Surrogate-model predictions

ML-predicted HSE run on cubic Y2O3 (space group Ia-3), C on O's site next to interstitial Na finished: binding energy (positive if they attract) (C_O(+6) + Na_i(+1) → C_O–Na_i(+7)) = -1.38 eV
ML-HSE run on monoclinic HfO2 (space group P21/c), Li on Hf's site next to W on Hf's site finished: binding energy (positive if they attract) (Li_Hf(-3) + W_Hf(0) → Li_Hf–W_Hf(-3)) = 0.17 eV
ML-HSE run on 3C-silicon carbide, beryllium atom occupying a silicon lattice site next to a phosphorus atom occupying a silicon lattice site (BeSi–PSi) finished: binding energy (positive if they attract) (Be_Si(-1) + P_Si(+1) → Be_Si–P_Si(0)) = 0.57 eV
surrogate HSE run on gallium nitride, sodium atom occupying a gallium lattice site next to a phosphorus atom occupying a nitrogen lattice site (NaGa–PN) finished: binding energy (positive if they attract) (between neutral defects) = 1.15 eV
ML-estimated HSE run on aluminum nitride, boron atom occupying an aluminum lattice site next to cobalt at an interstitial site (B_{Al}–Co_{i}) finished: binding energy (positive if they attract) (B_Al(0) + Co_i(0) → B_Al–Co_i(0)) = 0.98 eV
estimated HSE run on α-quartz silica, vacancy on the silicon sublattice next to fluorine at an interstitial site (V_{Si}–F_{i}) finished: binding energy (positive if they attract) (between neutral defects) = 2.23 eV
ML-estimated HSE run on HZO (space group Pc, monoclinic), selenium atom occupying an oxygen lattice site next to a strontium atom occupying a hafnium lattice site (SeO–SrHf), chemically ordered alloy finished: binding energy (positive if they attract) (between neutral defects) = 2.51 eV
surrogate HSE run on 2H-molybdenum disulfide (space group P63/mmc, hexagonal), chlorine atom occupying a sulfur lattice site next to a tellurium atom occupying a sulfur lattice site (ClS–TeS) finished: binding energy (positive if they attract) (Cl_S(+1) + Te_S(0) → Cl_S–Te_S(+1)) = 0.02 eV